Output of a DFT surrogate for real and hypothetical materials.

I41md TaAs(001) on I4/mmm PbF4(001)
functional: ML-r²SCAN+rVV10 with HSE06 band edges
remark: this method failed a lab check
Schottky barrier height for electrons: -0.07 eV